Machine-learning estimates, not calculations

ML-predicted r2SCAN+rVV10 predicts that Im-3m W(110) on Pnma PtSi(100) has a work of separation (WoS) of 4.2 J m⁻².

ML-predicted r2SCAN+rVV10 gives tetragonal CoSn2(110) on tetragonal CoPt(001) a work of separation (WoS) of 3.2 J m⁻².

ML-predicted r2SCAN+rVV10 predicts that cubic LaMg2(110) on face-centered cubic Th(111) has a work of separation (WoS) of 1.8 J m⁻².

ML-predicted r2SCAN+rVV10 predicts that tetragonal CrO2(110) on half-Heusler YNiSb(110) (remark: this method failed a lab check: work of separation) has a work of separation (WoS) of 2.6 J m⁻².